PrCd(100) [Pm-3m]/Bi2SiO5(100) [Cmc2_1]; ML-r²SCAN+rVV10 (remark: this method failed a lab check); work of separation 3.7 J/m²
ZnCl2(100) [Pna2_1]/ScAuSn(110) [F-43m]; ML-r²SCAN+rVV10 (remark: this method failed a lab check); work of separation 1.3 J/m²
PtAl(100) [P2_13]/W2B(101) [I4/mcm], coincidence cell 2; ML-r²SCAN+rVV10 (remark: this method failed a lab check); work of separation 3.9 J/m²
P63/mmc BaNiO3(11-20) on P42/m PdS(001); ML-r²SCAN+rVV10 (remark: this method failed a lab check); work of separation 1.0 J/m²
PtS(100) [P4_2/mmc]/Sr3Ti2O7(001) [I4/mmm]; ML-r²SCAN+rVV10 (remark: this method failed a lab check); work of separation 1.3 J/m²
ScPtSb(100) [F-43m]/CsPbBr3(110) [Pm-3m]; ML-r²SCAN+rVV10 (remark: this method failed a lab check); work of separation 0.8 J/m²
CaO(100) [Fm-3m]/TaN(100) [Fm-3m]; ML-r²SCAN+rVV10 (remark: this method failed a lab check); work of separation 1.0 J/m²
Cu3NbSe4(100) [P-43m]/ZnAl2O4(111) [Fd-3m]; ML-r²SCAN+rVV10 (remark: this method failed a lab check); work of separation 1.6 J/m²
ZrO2(100) [P4_2/nmc]/LiCl(100) [Fm-3m]; ML-r²SCAN+rVV10 (remark: this method failed a lab check); work of separation 0.8 J/m²
CdS(11-20) [P6_3mc]/CaH2(100) [Pnma]; ML-r²SCAN+rVV10 (remark: this method failed a lab check); work of separation 0.9 J/m²
ThTe(110) [Pm-3m]/NaRhO2(10-14) [R-3m]; ML-r²SCAN+rVV10 (remark: this method failed a lab check); work of separation 2.5 J/m²
Fm-3m Ir(110) on I4/mmm TiH2(101); ML-r²SCAN+rVV10 (remark: this method failed a lab check); work of separation 4.2 J/m²
YN(100) [Fm-3m]/GaN(110) [F-43m]; ML-r²SCAN+rVV10 (remark: this method failed a lab check); work of separation 1.3 J/m²
ThSe(100) [Fm-3m]/PdTe(10-10) [P6_3/mmc], coincidence cell 2; ML-r²SCAN+rVV10 (remark: this method failed a lab check); work of separation 1.6 J/m²
I-4 ZnGa2S4(100) on Fd-3m C(100); ML-r²SCAN+rVV10 (remark: this method failed a lab check); work of separation 1.9 J/m²
Fm-3m SrF2(111) on I-42m Cu2CdSiTe4(001); ML-r²SCAN+rVV10 (remark: this method failed a lab check); work of separation 0.3 J/m²
TiO2(101) [I4_1/amd]/Ar(100) [Fm-3m]; ML-r²SCAN+rVV10 (remark: this method failed a lab check); work of separation 0.1 J/m²
SnS2(0001) [P-3m1]/GeAsSe(001) [Pnna]; ML-r²SCAN+rVV10 (remark: this method failed a lab check); work of separation 0.2 J/m²
TiAl(001) [P4/mmm]/Sb2Se3(100) [Pnma]; ML-r²SCAN+rVV10 (remark: this method failed a lab check); work of separation 3.4 J/m²
Ac(111) [Fm-3m]/SrS(100) [Fm-3m]; ML-r²SCAN+rVV10 (remark: this method failed a lab check); work of separation 0.7 J/m²
WN(10-12) [P-6m2]/K2HgO2(001) [I4/mmm]; ML-r²SCAN+rVV10 (remark: this method failed a lab check); work of separation 1.8 J/m²
Cu2CdSiTe4(001) [I-42m]/NdOCl(001) [P4/nmm]; ML-r²SCAN+rVV10 (remark: this method failed a lab check); work of separation 0.4 J/m²
CaO(100) [Fm-3m]/LaGa2(10-12) [P6/mmm]; ML-r²SCAN+rVV10 (remark: this method failed a lab check); work of separation 0.9 J/m²
Hf5Al3N(10-11) [P6_3/mcm]/CdSe(10-10) [P6_3mc]; ML-r²SCAN+rVV10 (remark: this method failed a lab check); work of separation 1.9 J/m²
I4/mcm CuAl2(110) on P-3m1 MgBe2N2(0001); ML-r²SCAN+rVV10 (remark: this method failed a lab check); work of separation 0.8 J/m²
LaNbO4(010) [C2/c]/MgV2O6(001) [C2/m]; ML-r²SCAN+rVV10 (remark: this method failed a lab check); work of separation 1.2 J/m²
Li2O(111) [Fm-3m]/Cu(111) [Fm-3m], coincidence cell 3; ML-r²SCAN+rVV10 (remark: this method failed a lab check); work of separation 0.7 J/m²
HgF2(100) [Fm-3m]/Ba2ZrO4(001) [I4/mmm]; ML-r²SCAN+rVV10 (remark: this method failed a lab check); work of separation 1.5 J/m²
Im-3m Mo(111) on C2/c YNbO4(010); ML-r²SCAN+rVV10 (remark: this method failed a lab check); work of separation 1.4 J/m²
ScPd3(100) [Pm-3m]/Lu2O3(100) [Ia-3]; ML-r²SCAN+rVV10 (remark: this method failed a lab check); work of separation 1.9 J/m²
PbZrO3(001) [Pbam]/Mo(100) [Im-3m]; ML-r²SCAN+rVV10 (remark: this method failed a lab check); work of separation 2.8 J/m²
SrSn2As2(0001) [R-3m]/Cu(110) [Fm-3m], coincidence cell 2; ML-r²SCAN+rVV10 (remark: this method failed a lab check); work of separation 1.5 J/m²